Machine-learning estimates, not calculations

monoclinic HfO2, single N interstitial directly beside a single In atom replacing Hf by ML-estimated HSE06 -> energy released by the reaction In_Hf(-1) + N_i(+1) → In_Hf–N_i(0) 0.59 eV
diamond cubic Si, Pd on Si's site next to interstitial Cl by ML-estimated HSE06 -> binding energy for Pd_Si(0) + Cl_i(+1) → Pd_Si–Cl_i(+1) 0.98 eV